Machine-learning estimates, not calculations

estimated HSE06 gives the nearest-neighbour pair of the Li interstitial and one Ti atom in place of a host Zr atom in monoclinic ZrO2 (P21/c) (remark: shallow levels aren't counted) a ε(+1/0) above the valence band maximum of 3.38 eV.
ML-estimated HSE06 predicts that Nb substituting for La and the Re_La substitutional defect side by side in hexagonal La2O3 (remark: shallow levels aren't counted) has a transition level above valence band (-3/-4) of 5.05 eV.
ML-HSE06 predicts that tantalum at a zirconium site beside substitutional arsenic on the zirconium sublattice in HfZrO4 (Pc) (an ordered alloy) (remark: shallow levels aren't counted) has a -4/-6 level, VBM-referenced of 5.56 eV.
ML-predicted HSE06 predicts that a complex of one Co atom in an interstitial position and substitutional Sc on the Si site at nearest-neighbour separation in 4H-SiC (P63mc) (remark: shallow levels aren't counted) has a transition level above valence band (+1/0) of 1.2 eV.
surrogate HSE06 predicts that the nearest-neighbour configuration of Co at an interstitial site and In on the Mg sublattice in rock-salt MgO (remark: shallow levels aren't counted) has a thermodynamic charge transition level (+1/0) from the valence band of 5.54 eV.
ML-predicted HSE06 gives substitutional Al on the Hf site next to an extra O atom between lattice sites in monoclinic HfO2 (remark: shallow levels aren't counted) a -1/-3 level relative to the VBM of 2.78 eV.
ML-predicted HSE06 gives Ti on the Sn sublattice next to a vacancy left by a missing O atom in litharge-type SnO (remark: shallow levels aren't counted) a ε(+2/0) above the valence band maximum of 0.33 eV.
ML-HSE06 gives a nearest-neighbor pair of an extra, interstitial fluorine atom and substitutional silver on the silicon sublattice in low quartz (SiO2) (remark: shallow levels aren't counted) a transition level above valence band (-3/-4) of 5.04 eV.
estimated HSE06 predicts that oxygen on the nitrogen site paired with a C_i interstitial in beta-Si3N4 (P63/m) (remark: shallow levels aren't counted) has a location of ε(+2/+1) above the valence band edge of 0.62 eV.
ML-predicted HSE06 predicts that the first-neighbour pair formed by Au at a site normally held by Ge and a single N atom replacing Ge in alpha-Ge (remark: shallow levels aren't counted) has a transition level above valence band (0/-1) of 0.33 eV.
ML-estimated HSE06 gives Zn in place of one B atom paired with Zn in place of one B atom in zinc-blende BAs (remark: shallow levels aren't counted) a (0/-2) level measured from the valence band maximum of 0.67 eV.
ML-predicted HSE06 predicts that germanium at a tungsten site beside copper replacing a tungsten atom in bulk 2H-WS2 (remark: shallow levels aren't counted) has a ε(-1/-2) above the valence band maximum of 0.55 eV.
ML-HSE06 predicts that one Mo atom in an interstitial position and substitutional Cl on the S site side by side in 2H-MoS2 (P63/mmc) (remark: shallow levels aren't counted) has a ε(+1/0) above the valence band maximum of 1.19 eV.
ML-HSE06 predicts that substitutional Cl on the N site as a nearest neighbour of an extra Ni atom between lattice sites in wurtzite AlN (remark: shallow levels aren't counted) has a ε(0/-1) − E_V of 5.48 eV.
ML-HSE06 predicts that F on the O sublattice next to one Ge atom in place of a host Sc atom in C-type Sc2O3 (remark: shallow levels aren't counted) has a location of ε(+2/0) above the valence band edge of 3.61 eV.
surrogate HSE06 gives Cu on Ti's site next to Sc on Ti's site in anatase TiO2 (I41/amd) (remark: shallow levels aren't counted) a -3/-4 charge-state transition energy above the VBM of 2.07 eV.
ML-estimated HSE06 predicts that Ge substituting for Si paired with C at a site normally held by O at nearest-neighbour distance in ZrSiO4 (I41/amd) (remark: shallow levels aren't counted) has a location of ε(+2/0) above the valence band edge of 3.06 eV.
estimated HSE06 predicts that F on N's site next to W on B's site in bulk hexagonal BN (remark: shallow levels aren't counted) has a ε(+3/+2) above the valence band maximum of 0.61 eV.
ML-estimated HSE06 predicts that the Cu_i defect in the first coordination shell of one Te atom in place of a host O atom in sapphire (Al2O3) (remark: shallow levels aren't counted) has a ε(+3/+2) referenced to the valence band edge of 1.34 eV.
ML-HSE06 predicts that the Lu_Ga-Mo_Ga complex in β-Ga2O3 (remark: shallow levels aren't counted) has a ε(+2/+1) referenced to the valence band edge of 2.03 eV.
ML-predicted HSE06 gives a single Si atom replacing Ga immediately neighbouring Cr at an interstitial site in InGaZnO4 (P2/m) (an ordered alloy) (remark: shallow levels aren't counted) a transition level above valence band (+2/+1) of 2.36 eV.
ML-estimated HSE06 predicts that the Al_Sr-Fe_Sr complex in tetragonal SrTiO3 (remark: shallow levels aren't counted) has a +2/+1 level, VBM-referenced of 1.51 eV.
ML-predicted HSE06 predicts that Ni on Sn's site next to a vacancy of O in rutile SnO2 (P42/mnm) (remark: shallow levels aren't counted) has a +1/0 ionization level above the VBM of 0.99 eV.
ML-HSE06 gives interstitial F next to interstitial Na in diamond cubic Si (Fd-3m) (remark: shallow levels aren't counted) a thermodynamic charge transition level (+2/0) from the valence band of 0.32 eV.